Rough figures, taken from calculations and perturbed at random

wurtzite ZnO [P63mc], Ag on Zn's site next to Li on Zn's site | approximate HSE06 | transition level above valence band (0/-1): 0.67 eV
hexagonal BN, B vacancy beside C replacing a N atom | approximate HSE06 (remark: C_N–v_B(+2) can rearrange into a lower defect; C_N–v_B(+1) can rearrange into a lower defect; C_N–v_B can rearrange into a lower defect) | CBM-referenced depth of ε(+2/+1): 2.81 eV
SnO [P4/nmm], interstitial K diffusion, tetragonal, charge +1 | approximate HSE06 | hopping barrier for long-range diffusion (within the (0 0 1) plane): 0.7 eV
4H-SiC, nearest-neighbor pair of a S atom occupying a C site and Mg substituting for Si | approximate HSE06 | binding energy at E_F = mid-gap: 2.68 eV
bixbyite In2O3, nearest-neighbour configuration of N occupying one O site and Hf at a site normally held by In | approximate HSE06 (remark: Hf_In–N_O(+5) has rearranged away from the named sites; Hf_In–N_O(+5) may not be converged) | binding energy for Hf_In(+1) + N_O(+4) → Hf_In–N_O(+5): -1.54 eV
monoclinic HfO2, Ag interstitial [+1] | approximate HSE06 | migration enthalpy (in all three dimensions): 2.64 eV
diamond cubic Si [Fd-3m], C on Si's site next to S on Si's site | approximate HSE06 | defect-pair binding energy for C_Si(0) + S_Si(+1) → C_Si–S_Si(+1): 0.37 eV
α-GaN, complex of an In_Ga substitution and interstitial F | approximate HSE06 (remark: In_Ga–F_i(+1) is lower with its parts further apart; In_Ga–F_i can rearrange into a lower defect; the host may rearrange around In_Ga–F_i(+1); F_i can rearrange into a lower defect) | pair binding energy at total charge +1: -0.17 eV
zinc-blende InP [F-43m], Cd occupying one In site directly beside substitutional C on the P site | approximate HSE06 (remark: C_P–Cd_In can rearrange into a lower defect) | binding energy for E_F pinned at the conduction band's bottom: -0.56 eV
β-Ga2O3, 1NN complex of one Zn atom in place of a host Ga atom with substitutional C on the O site | approximate HSE06 (remark: the host may rearrange around C_O–Zn_Ga(+5); C_O–Zn_Ga(+5) may not be converged) | energy of the +5/+3 transition above the valence band top: 2.22 eV
α-quartz SiO2, C on O's site next to interstitial K | approximate HSE06 | 0/-1 ionization level above the VBM: 3.49 eV
α-Al2O3, complex of a C_O substitution and a vacant O site | approximate HSE06 (remark: the host may rearrange around C_O–v_O(-2); the host may rearrange around C_O–v_O(-3); a lower state of C_O–v_O(-3) may be missing) | E_C − ε(-2/-3): 0.14 eV
zinc-blende GaAs, N substituting for As beside Ga on the As site | approximate HSE06 | transition level for 0/-1 relative to the VBM: 0.21 eV
Hf0.5Zr0.5O2 in hafnia's polar orthorhombic form, with Hf and Zr in alternate (001) planes, Ga_Hf-Ga_Hf complex | approximate HSE06 (remark: the host may rearrange around Ga_Hf–Ga_Hf(0)) | neutral complex dissociation energy: 1.57 eV
sinoite (Si2N2O), substitutional N on the O site and the N_O substitutional defect on neighbouring sites | approximate HSE06 | binding energy (positive if they attract) (N_O(+1) + N_O(+1) → N_O–N_O(+2)): 2.08 eV
fluorite CaF2, H interstitial next to an extra, interstitial H atom | approximate HSE06 | 0/-2 charge-state transition energy above the VBM: 8.11 eV